# A fitted model's guesses for real and hypothetical materials

* rhombohedral SrLaMnFeO<sub>6</sub>(0001) in R3, No. 146: ML-DFT (r2SCAN) ionization potential (IP) 4.32 eV
* Ag2ZnScS4 in I-4: ML-DFT (r2SCAN) incompressibility 59 GPa
* Sc<sub>2</sub>Pt/GaN(0001) contact: ML-r²SCAN with HSE06 band edges (remark: this method failed a lab check) n-type SBH 0.73 eV
* orthorhombic Na<sub>2</sub>AgAsO<sub>4</sub> in Pmn2<sub>1</sub>, No. 31, Sc<sub>As</sub> defect, optimal growth conditions for forming the defect: ML-r²SCAN with HSE06 band edges (remark: further charges may be stable) ΔH<sub>f</sub> (E<sub>F</sub> = E<sub>VBM</sub> + E<sub>g</sub>/2) 2.93 eV
* amorphous Sn58Mg42 oxide: ML-r²SCAN+rVV10 (remark: a learned potential made the glass) Young's modulus E 131 GPa
* monoclinic Ag<sub>2</sub>AlGe<sub>3</sub> in Cc, No. 9: ML-hybrid DFT (HSE06) estimated E<sub>gap</sub> 0.00 eV
* NaTaO<sub>3</sub>(010) (orthorhombic perovskite structure)–CuAu(101) interface: ML-r²SCAN+rVV10 with HSE06 band edges n-type SBH 0.88 eV
* rhombohedral Ag<sub>3</sub>Ni<sub>3</sub>Cd<sub>3</sub>Sb<sub>4</sub>S<sub>12</sub> in R3, No. 146: ML-DFT (r2SCAN) ΔH<sub>f</sub> -0.39 eV/atom